## ordered Ba0.75Sr0.25Cl2 (space group I4/mmm)
ML-r2SCAN+rVV10 shifted to the HSE06 gap results
static refractive index n(0): 1.7

## LaBaBSe4 (space group P2_1/m)
ML-r2SCAN+rVV10 shifted to the HSE06 gap results
static refractive index n(0): 2.5

## Sr4HN2F (space group P-3m1)
ML-r2SCAN+rVV10 shifted to the HSE06 gap results
static refractive index n(0): 2.1

## TiMgRbI6 (space group Cc)
ML-r2SCAN+U+rVV10 shifted to the HSE06 gap results
static refractive index n(0): 2.0

## NaPO2F2 (space group C2/c)
ML-r2SCAN shifted to the HSE06 gap results
static refractive index n(0): 1.43

## RaMoAs2O8 (space group C2/m)
ML-r2SCAN+U shifted to the HSE06 gap results
static refractive index n(0): 1.9

## TaLaSr2O6 (space group C2/m)
ML-r2SCAN shifted to the HSE06 gap results
static refractive index n(0): 2.0

## Ba2PtBr6O18 (space group R-3)
ML-r2SCAN shifted to the HSE06 gap results
static refractive index n(0): 1.9

## UNaRb2Cl6 (space group C2)
ML-r2SCAN+U+rVV10 shifted to the HSE06 gap results
static refractive index n(0): 1.7

## NbLaBaO5 (space group P-1)
ML-r2SCAN shifted to the HSE06 gap results
static refractive index n(0): 2.0

## BiAgNa2Br6 (space group I4mm)
ML-r2SCAN+rVV10 shifted to the HSE06 gap results
static refractive index n(0): 2.0

## Cr3Ag8O12I2 (space group P6_3/m)
ML-r2SCAN shifted to the HSE06 gap results
static refractive index n(0): 2.4

## InLiSi2N4 (space group Pc)
ML-r2SCAN shifted to the HSE06 gap results
static refractive index n(0): 2.1

## C9H7NS2 (space group P2_1/c)
ML-r2SCAN+rVV10 shifted to the HSE06 gap results
static refractive index n(0): 1.9

## Gd3(FeO3)S3 (space group P-1)
ML-r2SCAN shifted to the HSE06 gap results
static refractive index n(0): 2.5

## Ba3Sr9Si4O4 (space group R-3m)
ML-r2SCAN shifted to the HSE06 gap results
static refractive index n(0): 3.5

## ScAgKCl5 (space group C2/c)
ML-r2SCAN+rVV10 shifted to the HSE06 gap results
static refractive index n(0): 1.8

## Cu4BaO5 (space group Pmma)
ML-r2SCAN shifted to the HSE06 gap results
static refractive index n(0): 2.3

## Sb6BeBr10 (space group P-1)
ML-r2SCAN+rVV10 shifted to the HSE06 gap results
static refractive index n(0): 2.5

## ULiKF8 (space group I-4)
ML-r2SCAN shifted to the HSE06 gap+SOC results
static refractive index n(0): 1.6

## PbCs2Br3Cl (space group Immm)
ML-r2SCAN+rVV10 shifted to the HSE06 gap results
static refractive index n(0): 1.9

## VSCl7 (space group Pc)
ML-r2SCAN+rVV10 shifted to the HSE06 gap results
static refractive index n(0): 2.0

## Ruddlesden–Popper Ta2SrLi2O7 (space group I4/mmm)
ML-r2SCAN shifted to the HSE06 gap results
static refractive index n(0): 2.0

## Ba2MnH6 (space group Fm-3m)
ML-r2SCAN shifted to the HSE06 gap results
static refractive index n(0): 2.0

## ZnLaNaCl6 (space group P-31c)
ML-r2SCAN+rVV10 shifted to the HSE06 gap results
static refractive index n(0): 1.7

## GaPbNaF6 (space group P222_1)
ML-r2SCAN shifted to the HSE06 gap+SOC results
static refractive index n(0): 1.59

## Cr2Na4O7 (space group C2)
ML-r2SCAN+U shifted to the HSE06 gap results
static refractive index n(0): 1.9

## TiRb2Te2Se (space group Cmc2_1)
ML-r2SCAN+rVV10 shifted to the HSE06 gap results
static refractive index n(0): 2.4

## Y2Si2Se5 (space group Pnma)
ML-r2SCAN+rVV10 shifted to the HSE06 gap results
static refractive index n(0): 3.1

## Li3K3SiGe2F18 (space group R32)
ML-r2SCAN shifted to the HSE06 gap results
static refractive index n(0): 1.37

## VK2H6 (space group C2/m)
ML-r2SCAN+U+rVV10 shifted to the HSE06 gap results
static refractive index n(0): 1.8

## TaBiSr2O6 (space group C2/m)
ML-r2SCAN shifted to the HSE06 gap+SOC results
static refractive index n(0): 2.2